Machine-learning estimates, not calculations

β′-TaRu(101)/rhombohedral BaSnF₆(01-12) by surrogate r²SCAN+rVV10 (remark: this method failed a lab check: work of separation) -> work of separation 2.2 J m⁻²
hexagonal LaCu₂(10-10)/cubic NaCl(110) by surrogate r²SCAN+rVV10 (remark: this method failed a lab check: work of separation) -> work of separation 0.5 J m⁻²
Fm-3m NbN(100) on Pm-3n V3Si(100) by surrogate r²SCAN+rVV10 -> work of separation 3.1 J m⁻²
pyrite-type PdAs₂(111)/hexagonal TiB₂(10-11) by surrogate r²SCAN+rVV10 -> work of separation 2.5 J m⁻²
B1 KI(110)/sillenite Bi₁₂SiO₂₀(110) by surrogate r²SCAN+rVV10 -> work of separation 0.6 J m⁻²
bcc Nb(110)/rhombohedral GaF₃(01-12) by surrogate r²SCAN+rVV10 (remark: this method failed a lab check: work of separation) -> work of separation 2 J m⁻²
Fm-3m Au(111) on Pnma YScO3(001) by surrogate r²SCAN+rVV10 (remark: this method failed a lab check: work of separation) -> work of separation 1.1 J m⁻²
bcc Li(110)/rhombohedral NaInSe₂(01-12) by surrogate r²SCAN+rVV10 (remark: this method failed a lab check: work of separation) -> work of separation 2 J m⁻²
bcc Mo(100)/tetragonal Pt₃Ge(112) by surrogate r²SCAN+rVV10 -> work of separation 4.7 J m⁻²
cubic TiIr₃(100)/cubic ScPdSb(110) by surrogate r²SCAN+rVV10 (remark: this method failed a lab check: work of separation) -> work of separation 3.4 J m⁻²
fcc Cu(100)/skutterudite IrSb₃(110) by surrogate r²SCAN+rVV10 (remark: this method failed a lab check: work of separation) -> work of separation 2.1 J m⁻²
β-Ta₂N(10-10)/cubic LaSb(100) by surrogate r²SCAN+rVV10 -> work of separation 2 J m⁻²
tetragonal TiAlN₂(110) [rock salt (100)]/chalcopyrite CuAlTe₂(001) by surrogate r²SCAN+rVV10 (remark: this method failed a lab check: work of separation) -> work of separation 0.7 J m⁻²
orthorhombic ZrSi(001)/orthorhombic Al₂TiO₅(010) by surrogate r²SCAN+rVV10 (remark: this method failed a lab check: work of separation) -> work of separation 1.6 J m⁻²
orthorhombic Sb₂S₃(100)/cubic LaAlO₃(110) by surrogate r²SCAN+rVV10 -> work of separation 0.7 J m⁻²
Pnma TiB(101) on R-3m Bi2Te3(0001) by surrogate r²SCAN+rVV10 (remark: this method failed a lab check: work of separation) -> work of separation 2.6 J m⁻²
Fd-3m PrPt2(100) on P63/mmc Zr(0001) by surrogate r²SCAN+rVV10 -> work of separation 3.8 J m⁻²
trigonal SiTe₂(0001)/delafossite PtCoO₂(01-12) by surrogate r²SCAN+rVV10 -> work of separation 1 J m⁻²
tetragonal MoO₂(100)/hexagonal CdS(0001)A by surrogate r²SCAN+rVV10 (remark: this method failed a lab check: work of separation) -> work of separation 0.8 J m⁻²
WC-type MoP(0001)/hexagonal YB₂(10-10) by surrogate r²SCAN+rVV10 -> work of separation 6.6 J m⁻²
CoSi(110)–Cr(110) interface by surrogate r²SCAN+rVV10 (remark: this method has passed no lab check, and failed one on pairs that react) -> work of separation 3.7 J m⁻²
cubic ZrRu(110)/cubic CeO₂(110) by surrogate r²SCAN+rVV10 (remark: this method failed a lab check: work of separation) -> work of separation 2.5 J m⁻²
Fm-3m CaF2(110) on R-3m Ba2NF(01-12) by surrogate r²SCAN+rVV10 -> work of separation 0.5 J m⁻²
β′-TaRu(101)/cubic CsF(100) by surrogate r²SCAN+rVV10 (remark: this method failed a lab check: work of separation) -> work of separation 1.1 J m⁻²